Within ML-r2SCAN+rVV10, Ni6Bi2SbO6 [Pca21] is found to have an E<sub>form</sub> of -0.9 eV atom⁻¹.

WZr<sub>4</sub>O<sub>11</sub> [C2, no. 5] was studied in ML-HSE06 hybrid DFT, where its E<sub>form</sub> equals -3.2 eV atom⁻¹.